Estimates for ideal, clean interfaces

Pm-3m TbHg(110) on R-3m Sr2NBr(10-11) by ML-r2SCAN+rVV10 (remark: this method failed a lab check: work of separation) → interface separation energy 1 J m-2
P42/mnm IrO2(100) on Pm-3m MgPd(111) by ML-r2SCAN+rVV10 → interface separation energy 2.6 J m-2
P63/mcm Zr5Si3(0001) on Cmcm ZrTe5(010) by ML-r2SCAN+rVV10 → interface separation energy 2.1 J m-2
rhombohedral GeTe(11-20) on B6P(10-11) by ML-r2SCAN+rVV10 → interface separation energy 2.4 J m-2